| Crystal | Symmetry | Method | ρλ along the worst axis [×10⁻¹⁶ Ω m²] |
|---|---|---|---|
| Mg6Sn | R-3m | ML-DFT (r2SCAN) | 12.6 |
| WCo4Ge3 | #140 | ML-DFT (r2SCAN) | 39.0 |
| V8SiNi5Pd2C6 | Pca21 | ML-DFT (r2SCAN) | 45.5 |
| Ni4HfCa2Ge3 | #115 | ML-DFT (r2SCAN) | 42.4 |
| Au5Ag5GaInCa8 | #123 | ML-DFT (r2SCAN) | 20.4 |
| YMg2As2 | P-3m1 | ML-DFT (r2SCAN) | 200 |
| PtBaSc | #156 | ML-DFT (r2SCAN) | 31.3 |
| Zr2CrMn2Au13 | P-62m | ML-DFT (r2SCAN) | 24.4 |
| Al9Re8Ge7 | #1 | ML-DFT (r2SCAN) | 86 |
| Zn6ZrSc2 | #191 | ML-DFT (r2SCAN) | 18.9 |
| Sn2MgSb2 | #160 | ML-r²SCAN+rVV10 | 132 |
| ZnPtPdHf | #119 | ML-DFT (r2SCAN) | 69 |
| Mg2HgAs | R-3m | ML-DFT (r2SCAN) | 81 |
| Mg2B5Sn4 | P2/m | ML-r²SCAN+rVV10 | 39.4 |
| MnSnCu2Te4 | #121 | ML-r²SCAN+rVV10 | 667 |
| SnZnV6 | #25 | ML-DFT (r2SCAN) | 41.8 |
| Ir5Rh4Ni4 | #87 | ML-DFT (r2SCAN) | 10.4 |
| ordered SrIn3.5Ga0.5 | #115 | ML-DFT (r2SCAN) | 89 |
| IrNiTa | #194 | ML-DFT (r2SCAN) | 41.4 |
| GaInPt5 | #123 | ML-DFT (r2SCAN) | 11.6 |
| CaPdSi2 | #26 | ML-DFT (r2SCAN) | 39.8 |
| In4NiZr | #63 | ML-DFT (r2SCAN) | 37.3 |
| Ta5Nb20In3Pb2 | P4/nmm | ML-DFT (r2SCAN) | 31.7 |
| TaAu2Ru6 | #69 | ML-r²SCAN+rVV10 | 21.7 |
| Ga2SrH2 | #136 | ML-DFT (r2SCAN) | 164 |
| NiPdAg2 | Cmcm | ML-DFT (r2SCAN) | 15.5 |
| Hf6ZrGe2Sb12Pd12 | #6 | ML-DFT (r2SCAN) | 118 |
| Ga4IrRhSc2 | #38 | ML-DFT (r2SCAN) | 14.7 |
| Ga4In3Fe | #47 | ML-DFT (r2SCAN) | 22.1 |
| PtPd16MgCa6 | #160 | ML-DFT (r2SCAN) | 23.5 |
| Cu2PtSr2 | #71 | ML-DFT (r2SCAN) | 25.0 |
| CuZnIrCa | #12 | ML-DFT (r2SCAN) | 28.5 |